Q: What does ML-RPBE give for the (0001) face of Hf3AlN2 in P63/mmc?
A: The nitrogen adsorption energy calculated with the RPBE functional is -2.58 eV.

Task: estimate the ML-r2SCAN result for the (210) surface of MnRh3P2 in Pm.
Answer: energy of adsorption of COOH (r²SCAN meta-GGA) -1.36 eV

Task: estimate the ML model of the study of adsorption in HSE06 (starting from r2SCAN's structures) result for the (21-30) face of LaPd2Cu in P63/mmc.
Answer: DFT-HSE06 adsorption energy of atomic hydrogen -0.61 eV

Q: What does ML-RPBE give for the (114) surface of Sr2MgAl7 in P-4m2?
A: The oxygen adsorption energy calculated with the RPBE functional is -1.94 eV.

Task: estimate the ML-r2SCAN result for the (1 0 0) face of MgZrRhAl in F-43m.
Answer: energy of adsorption of H2O (r²SCAN meta-GGA) -0.88 eV

Task: estimate the ML model of the study of adsorption in HSE06+D4 (starting from r2SCAN's structures) result for the (0 1 1) face of NdAgSn4Ir3 in Amm2.
Answer: E_ads(H) from HSE06+D4 -0.83 eV

Q: What does ML-RPBE give for the (103) surface of Ba3Sr2Mg25Au10 in Immm?
A: The RPBE-calculated adsorption energy E_ads for CO is -0.55 eV.

Q: What does ML-RPBE give for the (0 0 1) face of Li2PdH4 in Cmce?
A: The oxygen adsorption energy calculated with the RPBE functional is 1.08 eV.

Q: What does an ML model of the study of adsorption in HSE06 (starting from r2SCAN's structures) give for the (1 0 0) face of Y2Pd14B5 in I41/amd?
A: The DFT-HSE06 adsorption energy of atomic chlorine is -1.89 eV.

Task: estimate the ML-BEEF-vdW, on RPBE's structures result for the (10-11) face of Mo6AgC in R-3.
Answer: energy of adsorption Ead of hydrogen at the BEEF-vdW level -0.71 eV

Task: estimate the ML-r2SCAN result for the (0001) face of Ti8MnVCu6 in P6222.
Answer: r2SCAN-calculated hydrogen adsorption energy ΔE_H -1.04 eV

Q: What does an ML model of the study of adsorption in HSE06 (starting from r2SCAN's structures) give for the (0 1 0) face of K2HfF6 (potassium hexafluorohafnate) in C2/c?
A: The DFT-HSE06 adsorption energy of atomic fluorine is 2.64 eV.